- Ca23Hf4MoO32 (#65): ML-r2SCAN E_f -3.2 eV per atom